Machine-learning estimates, not calculations

Within ML-r2SCAN+rVV10, thallium(0001) [P6₃/mmc]/dicobalt silicide (100) [Pnma] is found to have a work of interfacial separation of 2.22 J m⁻².
I4/m Nb5Se4(110) on P63/mmc Ru(10-10) was studied in ML-r2SCAN+rVV10, where its work of interfacial separation equals 2.76 J m⁻².
Within ML-r2SCAN+rVV10, iron platinum (001) [P4/mmm]/chromium tetraboride (001) [Pnnm] is found to have a work of interfacial separation of 4.62 J m⁻².
Within ML-r2SCAN+rVV10, tantalum dioxide (101) [P4₂/mnm]/barium titanate (110) [P4mm] (remark: this method failed a lab check: work of separation) is found to have a work of interfacial separation of 1.65 J m⁻².
Within ML-r2SCAN+rVV10, vanadium(100) [Im3̄m]/calcium tungstate (001) [I4₁/a] (remark: this method failed a lab check: work of separation) is found to have a work of interfacial separation of 2.19 J m⁻².
Within ML-r2SCAN+rVV10, copper diselenide (010) [Pnnm]/CoSn(202̄1) [P6/mmm] is found to have a work of interfacial separation of 1.41 J m⁻².
Within ML-r2SCAN+rVV10, cobalt monoboride (110) [Pnma]/copper zinc germanium selenide (001) [I4̄2m] (remark: this method failed a lab check: work of separation) is found to have a work of interfacial separation of 1.61 J m⁻².
bismuth oxyselenide (101) [I4/mmm]/barium zinc fluoride (010) [Cmc2₁] was studied in ML-r2SCAN+rVV10, where its work of interfacial separation equals 0.31 J m⁻².
scandium dodecaboride (111) [Fm3̄m]/Ba₂PdF₆(100) [Cmce] was studied in ML-r2SCAN+rVV10 (remark: this method failed a lab check: work of separation), where its work of interfacial separation equals 1.5 J m⁻².
hafnium(101̄1) [P6₃/mmc]/indium monotelluride (111) [Fm3̄m] was studied in ML-r2SCAN+rVV10, where its work of interfacial separation equals 2.38 J m⁻².
Within ML-r2SCAN+rVV10, RbSmS₂(0001) [R3̄m]/SrGa₄O₇(110) [C2/c] is found to have a work of interfacial separation of 0.41 J m⁻².
Within ML-r2SCAN+rVV10, LaCuO₂(011̄2) [R3̄m]/CuPN₂(110) [I4̄2d] is found to have a work of interfacial separation of 1.63 J m⁻².